Surrogate-model predictions

Q: What does surrogate r2SCAN+rVV10 give for an OsSb2(010)/AlSb(110) stack?
A: The work of separation is 1.4 J/m².

Task: estimate the surrogate r2SCAN+rVV10 result for a BaNbO3(100)/Cu2S(101) stack (remark: this method failed a lab check: work of separation).
Answer: work of separation 1.4 J/m²

Task: estimate the surrogate r2SCAN+rVV10 result for a Hf(10-11)/K3P(10-10) stack (remark: this method failed a lab check: work of separation).
Answer: work of separation 1.1 J/m²

Task: estimate the surrogate r2SCAN+rVV10 result for P63/mmc WS2(0001) on R-3m NaInS2(10-14).
Answer: work of separation 0.3 J/m²

Task: estimate the surrogate r2SCAN+rVV10 result for a Cu3NbS4(100)/Ge(100) stack.
Answer: work of separation 0.7 J/m²

Task: estimate the surrogate r2SCAN+rVV10 result for R-3m CaGa2As2(10-14) on P63/mmc MoS2(0001).
Answer: work of separation 0.4 J/m²

Q: What does surrogate r2SCAN+rVV10 give for Cmcm LaRh(010) on Fm-3m ScSb(100)?
A: The work of separation is 1.4 J/m².

Q: What does surrogate r2SCAN+rVV10 give for a PdCoO2(01-15)/ZrTe3(001) stack?
A: The work of separation is 1.3 J/m².

Q: What does surrogate r2SCAN+rVV10 give for P63/mmc BaNiO3(11-20) on F-43m ZnSe(110)?
A: The work of separation is 0.5 J/m².

Q: What does surrogate r2SCAN+rVV10 give for an Er(10-10)/Mg(10-10) stack?
A: The work of separation is 1.8 J/m².

Q: What does surrogate r2SCAN+rVV10 give for a Mo2C(010)/CuS2(110) stack?
A: The work of separation is 3.3 J/m².

Q: What does surrogate r2SCAN+rVV10 give for a Mo3Si(110)/Ni3Sn4(20-1) stack?
A: The work of separation is 3.7 J/m².

Q: What does surrogate r2SCAN+rVV10 give for a SrMg2As2(0001)/Na3As(0001) stack?
A: The work of separation is 0.6 J/m².

Task: estimate the surrogate r2SCAN+rVV10 result for a V3B2(201)/Co2MnGa(110) stack.
Answer: work of separation 5.2 J/m²

Task: estimate the surrogate r2SCAN+rVV10 result for a Si(110)/Si2N2O(100) stack.
Answer: work of separation 3 J/m²

Task: estimate the surrogate r2SCAN+rVV10 result for Ta2C(0001) (anti-CdI2 type) covered by Ir(001) (remark: this method has passed no lab check, and failed one on pairs that react).
Answer: work of separation 7.4 J/m²